Note: every value here is a machine-learned estimate of the named method's result; none was calculated or measured. Some random noise has been added.

For a complex of one vacancy and four S on adjoining lattice sites in diamond-cubic Ge after capturing one B atom in an interstitial position (remark: all defects neutral), the interstitial trapping energy expected from ML-predicted HSE06 hybrid DFT is 3.66 eV.
ML-predicted HSE06 hybrid DFT puts the binding energy (positive if they attract) (between neutral defects) for Sb on Si's site next to interstitial Cl in HfSiO4 (I41/amd) at 5.92 eV.
For a pair made of the vanadium interstitial and the Zn interstitial in h-BN (P6_3/mmc, No. 194), the pair binding energy (> 0 is attractive) for neutral pair from neutral constituents at the ML-predicted HSE06 hybrid DFT level of theory is 2.81 eV.
Checked the ML-predicted HSE06 hybrid DFT full dissociation energy (cost of separating the cluster into a vacancy and individual dopants, all neutral) for a vacant site bordered by one Al and three As in substitutional positions in diamond cubic silicon and got 6.46 eV.
Q: What is the ML-predicted r2SCAN meta-GGA relaxed separation work (lower of the values for leaving the impurity on the film or on the substrate) for the Pd(001)/lithiophosphate-type Li3PO4(010) interface after the addition of 1.4e15 atoms/cm² of C (remark: not checked against measurements)? A: about 0.1 J/m^2.
Our ML-predicted HSE06 hybrid DFT estimate of the binding energy for neutral pair from neutral constituents (> 0 is attractive) for the vacancy-Ti pair (V(Al)–Ti(Al)) in rhombohedral AlLaO3 (No. 167) is 4.0 eV.
